Estimates, from a fitted model

For each compound: ML-estimated elastic stiffness constant C12 [GPa]; ML-estimated thermal conductivity κ [W/(m K)]; ML-estimated melting point [kelvins]; ML-estimated volume per atom [Å³/atom]; ML-estimated Debye temperature θ_D [kelvin]
Au₀.₀₁Cu₀.₉₉: 123 370 1327 11.82 340
Ho₀.₉₉Tm₀.₀₁: 26.3 10 1713 31.2 190
Al2Pb2O7: 125 4.7 1551 11.27 440
Ca₄SbIrRuS₁₀: 37.1 1.3 1336 21.6 270
Mg0.99Si0.01: 25.0 110 877 23.2 400
Na₃PtPb₄F₁₅: 32.5 0.72 860 15.10 220
Ag₀.₉₉Au₀.₀₁: 92 420 1219 17.05 220
Co0.96Rh0.04Pd3: 152 67 1573 13.95 320
PbMg₀.₂Nb₀.₈O₃: 72 1.2 1408 13.63 320
LuSbO₄: 81 5.2 2040 12.15 410
CrCoPd: 131 25 1543 12.99 390
Na3CrAu3I9Cl6: 11.2 0.47 561 32.2 120
K₇Ga₁₃: 19.4 2.2 868 26.6 250
CaP8O21: 21.7 2.5 927 13.09 450
SrTiF₆: 38.4 2.0 979 13.67 340
YMn₂B₂Ge (I4/mmm, No. 139): 77 7.4 1736 12.94 500